Estimated by a model fitted to DFT

Within ML-HSE06, the Cr–F complex (Cr_{i}–F_{N}) in h-BN is found to have a binding energy (positive if they attract) (F_N(0) + Cr_i(0) → F_N–Cr_i(0)) of 3.13 eV.

Within estimated HSE06, the vacancy–O complex (Va_{Al}–O_{Al}) in rhombohedral LaAlO3 [R-3c] is found to have a binding energy (positive if they attract) (O_Al(0) + v_Al(-3) → O_Al–v_Al(-3)) of 0.34 eV.

Within ML-HSE06, the Na–Lu complex (Na_{i}–Lu_{Si}) in α-quartz SiO2 is found to have a binding energy (positive if they attract) (Lu_Si(-1) + Na_i(+1) → Lu_Si–Na_i(0)) of 1.37 eV.

La on Ti's site next to interstitial C in anatase TiO2 [I41/amd] was studied in estimated HSE06, where its binding energy (positive if they attract) (La_Ti(-1) + C_i(-1) → La_Ti–C_i(-2)) equals 0.32 eV.

Within ML-predicted HSE06, Ag on C's site next to Al on Si's site in 3C-SiC [F-43m] is found to have a binding energy (positive if they attract) (Ag_C(0) + Al_Si(-1) → Ag_C–Al_Si(-1)) of 0.71 eV.

Within surrogate HSE06, the vacancy–Si complex (Va_{N}–Si_{N}) in wurtzite GaN is found to have a binding energy (positive if they attract) (Si_N(-1) + v_N(+1) → Si_N–v_N(0)) of 0.98 eV.

Ag on Si's site next to Zn on Si's site in diamond cubic Si [Fd-3m] was studied in ML-HSE06, where its binding energy (positive if they attract) (Ag_Si(0) + Zn_Si(-1) → Ag_Si–Zn_Si(-1)) equals 1.69 eV.

Ag on Ge's site next to interstitial F in diamond-cubic Ge [Fd-3m] was studied in estimated HSE06, where its binding energy (positive if they attract) (Ag_Ge(0) + F_i(-1) → Ag_Ge–F_i(-1)) equals 0.58 eV.

Ta on Si's site next to interstitial K in beta-Si3N4 [P63/m] was studied in surrogate HSE06, where its binding energy (positive if they attract) (between neutral defects) equals 2.26 eV.

F on O's site next to Ga on O's site in β-Ga2O3 [C2/m] was studied in ML-HSE06, where its binding energy (positive if they attract) (F_O(+1) + Ga_O(-1) → F_O–Ga_O(0)) equals 0.82 eV.

Within surrogate HSE06, the Cu–W complex (Cu_{i}–W_{Zn}) in zinc-blende ZnS [F-43m] is found to have a binding energy (positive if they attract) (W_Zn(0) + Cu_i(+1) → W_Zn–Cu_i(+1)) of 0.5 eV.

Within ML-estimated HSE06, the O–Ag complex (O_{S}–Ag_{Mo}) in 2H-MoS2 is found to have a binding energy (positive if they attract) (Ag_Mo(-2) + O_S(0) → Ag_Mo–O_S(-2)) of 0.47 eV.

Within estimated HSE06, the In–Al complex (In_{W}–Al_{W}) in 2H-WSe2 is found to have a binding energy (positive if they attract) (Fermi level at mid-gap) of -0.34 eV.

Within ML-estimated HSE06, the Cu–F complex (Cu_{i}–F_{O}) in monoclinic HfO2 [P2_1/c] is found to have a binding energy (positive if they attract) (F_O(-1) + Cu_i(-1) → F_O–Cu_i(-2)) of 1.06 eV.

Within ML-estimated HSE06, the Nb–C complex (Nb_{Al}–C_{Al}) in alpha-Al2O3 [R-3c] is found to have a binding energy (positive if they attract) (C_Al(0) + Nb_Al(+1) → C_Al–Nb_Al(+1)) of 1.65 eV.

The Mg–Ca complex (Mg_{Cu}–Ca_{Cu}) in cuprite Cu2O was studied in ML-predicted HSE06, where its binding energy (positive if they attract) (Fermi level at mid-gap) equals -0.12 eV.

Within surrogate HSE06, the Be–Bi complex (Be_{i}–Bi_{C}) in diamond (C) is found to have a binding energy (positive if they attract) (Bi_C(+1) + Be_i(+1) → Bi_C–Be_i(+2)) of -0.86 eV.

Within estimated HSE06, the S–Re complex (S_{O}–Re_{In}) in c-In2O3 is found to have a binding energy (positive if they attract) (Fermi level at mid-gap) of -0.47 eV.

Within ML-HSE06, the W–Ta complex (W_{Hf}–Ta_{Hf}) in ordered Hf0.5Zr0.5O2 [Pc] (long-range-ordered alloy) is found to have a binding energy (positive if they attract) (Ta_Hf(-2) + W_Hf(-3) → Ta_Hf–W_Hf(-5)) of 0.05 eV.

The vacancy–K complex (Va_{In}–K_{Ga}) in InGaZnO4 [P2/m] (long-range-ordered alloy) was studied in surrogate HSE06, where its binding energy (positive if they attract) (Fermi level at the conduction band's bottom) equals -1.32 eV.

The Na–C complex (Na_{Zn}–C_{O}) in B4 ZnO was studied in ML-HSE06, where its binding energy (positive if they attract) (C_O(+2) + Na_Zn(-1) → C_O–Na_Zn(+1)) equals 1.57 eV.

Within ML-predicted HSE06, Ga on O's site next to Ti on Hf's site in HfSiO4 [I41/amd] is found to have a binding energy (positive if they attract) (Ga_O(+5) + Ti_Hf(0) → Ga_O–Ti_Hf(+5)) of 0.91 eV.

The W–F complex (W_{Sc}–F_{O}) in cubic Sc2O3 [Ia-3] was studied in ML-HSE06, where its binding energy (positive if they attract) (between neutral defects) equals 0.78 eV.

The P–Al complex (P_{As}–Al_{B}) in c-BAs was studied in ML-estimated HSE06, where its binding energy (positive if they attract) (Al_B(0) + P_As(0) → Al_B–P_As(0)) equals 0.24 eV.